Estimated by a model fitted to DFT

Q: What does estimated r²SCAN+rVV10 give for LaCuO3 (01-12) deposited on Cr3C (011)?
A: The work of separation is 6.1 J/m².

Task: estimate the estimated r²SCAN+rVV10 result for InGaAs2 (112) [zincblende (110)] deposited on tetragonal BaTiO3 (110).
Answer: work of separation 1.15 J/m²

Task: estimate the estimated r²SCAN+rVV10 result for VN (100) deposited on Pt (100).
Answer: work of separation 3.28 J/m²

Task: estimate the estimated r²SCAN+rVV10 result for Hf2S (10-10) deposited on PbI2 (0001) [4H polytype] (remark: this method failed a lab check: work of separation).
Answer: work of separation 0.76 J/m²